Task: estimate the ML-r²SCAN with HSE06 band edges result for an YRh2/GaAs(001) Schottky junction (remark: this method failed a lab check).
Answer: barrier height ΦBn 0.36 eV

Task: estimate the ML-r²SCAN with HSE06 band edges result for a MoIr/InAlP2(110) Schottky junction (remark: this method failed a lab check).
Answer: barrier height ΦBn 0.96 eV

Task: estimate the ML-r²SCAN with HSE06 band edges result for Ti3Au on GaAs(001) (remark: this method failed a lab check).
Answer: barrier height ΦBn 0.53 eV

Q: What does ML-r²SCAN with HSE06 band edges give for a VNi3/diamond(001) Schottky junction (remark: this method failed a lab check)?
A: The barrier height ΦBn is 4.22 eV.

Q: What does ML-r²SCAN with HSE06 band edges give for Mo2N on 4H-SiC(000-1) (remark: this method failed a lab check)?
A: The barrier height ΦBn is 1.54 eV.

Q: What does ML-r²SCAN with HSE06 band edges give for a Hf2Ni/InP(001) Schottky junction (remark: this method failed a lab check)?
A: The barrier height ΦBn is 0.31 eV.

Q: What does ML-r²SCAN with HSE06 band edges give for an Er5Ga3/4H-SiC(000-1) Schottky junction (remark: this method failed a lab check; 4f levels left out)?
A: The barrier height ΦBn is 1.83 eV.

Q: What does ML-r²SCAN with HSE06 band edges give for TaNi2Ga on Ga2AsP(001) (remark: this method failed a lab check)?
A: The barrier height ΦBn is 1.01 eV.

Task: estimate the ML-r²SCAN with HSE06 band edges result for a HfSn/Ga2AsSb(110) Schottky junction (remark: this method failed a lab check).
Answer: barrier height ΦBn 0.02 eV

Task: estimate the ML-r²SCAN with HSE06 band edges result for a V/AlGaN2(0001) Schottky junction (remark: this method failed a lab check).
Answer: barrier height ΦBn 0.91 eV

Task: estimate the ML-r²SCAN with HSE06 band edges result for an AgZn/Si(001) Schottky junction, with interfacial Al (remark: this method failed a lab check).
Answer: barrier height ΦBn 0.63 eV

Q: What does ML-r²SCAN with HSE06 band edges give for a La3S4/Si(001) Schottky junction (remark: this method failed a lab check)?
A: The barrier height ΦBn is 0.17 eV.

Q: What does ML-r²SCAN with HSE06 band edges give for TiGa3 on 4H-SiC(000-1) (remark: this method failed a lab check)?
A: The barrier height ΦBn is 1.54 eV.

Q: What does ML-r²SCAN with HSE06 band edges give for Ti5Ge3 on AlGaN2(000-1) (remark: this method failed a lab check)?
A: The barrier height ΦBn is 1.84 eV.

Q: What does ML-r²SCAN with HSE06 band edges give for MnCoSi on BeTe(001) (remark: this method failed a lab check)?
A: The barrier height ΦBn is 2.08 eV.

Q: What does ML-r²SCAN with HSE06 band edges give for an AuIn2/CdTe(001) Schottky junction (remark: this method failed a lab check)?
A: The barrier height ΦBn is 0.30 eV.

Q: What does ML-r²SCAN with HSE06 band edges give for Pd3B on AlN(000-1) (remark: this method failed a lab check)?
A: The barrier height ΦBn is 2.54 eV.

Q: What does ML-r²SCAN with HSE06 band edges give for a TaSn2/SiGe(001) Schottky junction (remark: this method failed a lab check)?
A: The barrier height ΦBn is 0.74 eV.

Q: What does ML-r²SCAN with HSE06 band edges give for BaSi6 on 4H-SiC(0001) (remark: this method failed a lab check)?
A: The barrier height ΦBn is 0.91 eV.

Q: What does ML-r²SCAN with HSE06 band edges give for a VPd2/AlAs(001) Schottky junction (remark: this method failed a lab check)?
A: The barrier height ΦBn is 0.94 eV.

Task: estimate the ML-r²SCAN with HSE06 band edges result for a Be5Au/β-Ga2O3(-201) Schottky junction (remark: this method failed a lab check).
Answer: barrier height ΦBn -0.48 eV

Task: estimate the ML-r²SCAN with HSE06 band edges result for a TiAl2/α-Ga2O3(11-20) Schottky junction (remark: this method failed a lab check).
Answer: barrier height ΦBn 0.15 eV

Q: What does ML-r²SCAN with HSE06 band edges give for a Ti2Ga3/3C-SiC(110) Schottky junction (remark: this method failed a lab check)?
A: The barrier height ΦBn is 0.45 eV.

Task: estimate the ML-r²SCAN with HSE06 band edges result for a Fe3Si/6H-SiC(000-1) Schottky junction (remark: this method failed a lab check).
Answer: barrier height ΦBn 0.98 eV